| Compound | Symmetry | Theory | Maximum integrated spin magnetization within an atomic sphere [μ_B] |
|---|---|---|---|
| Mn3In4Pt2Au18 | R-3 | ML-r2SCAN meta-GGA | 4.29 |
| Pd5CuZn2 | Pbam | ML-r2SCAN meta-GGA | 0.27 |
| ZnSc2CrO6 | P2_1/c | ML-r2SCAN+U | 1.68 |
| KNpI6 | R-3 | ML-r2SCAN+rVV10 | 2.97 |
| FeZrS3 | P21/c | ML-r2SCAN+U | 3.36 |
| Mn2Ti3GeO12 | P2_1/m | ML-r2SCAN+U | 2.55 |
| Li4Ca3Nb2VO12 | P2_1/c | ML-r2SCAN+U | 0.77 |
| MnTeS | F-43m | ML-r2SCAN meta-GGA | 3.26 |
| Ca2Co3Si | P63/mmc | ML-r2SCAN meta-GGA | 1.79 |
| V7CrFeNi14Pd14W7 | P1 | ML-r2SCAN meta-GGA | 2.87 |
| Ca9Mg6CoPd18Pt | Cmmm | ML-r2SCAN meta-GGA | 2.21 |
| Sr2NiCoO2S2 | P3m1 | ML-r2SCAN meta-GGA | 2.14 |
| VCoRu9Pt | P3m1 | ML-r2SCAN meta-GGA | 1.66 |
| TaRu6Al5 | Cmmm | ML-r2SCAN meta-GGA | 0.33 |
| MgCoB4 | Cmmm | ML-r2SCAN meta-GGA | 0.70 |
| Fe4Co3Si | Fmm2 | ML-r2SCAN meta-GGA | 2.85 |
| Rb2MnCr2Se6 | P-1 | ML-r2SCAN meta-GGA | 3.46 |
| Ca4MnO4 | P-1 | ML-r2SCAN meta-GGA | 3.89 |
| Ca5Mn4N2Cl21 | C2 | ML-r2SCAN+U | 3.65 |
| CsNiFeF6 | P-1 | ML-r2SCAN+U | 4.02 |
| MgMnRhP2 | I-4m2 | ML-r2SCAN meta-GGA | 3.09 |
| La2Ta5GeIr6Pd3 | P3m1 | ML-r2SCAN meta-GGA | 0.23 |
| Fe12Ga3Sn | P-1 | ML-r2SCAN meta-GGA | 2.87 |
| Co4Li5 | I4/mmm | ML-r2SCAN meta-GGA | 1.89 |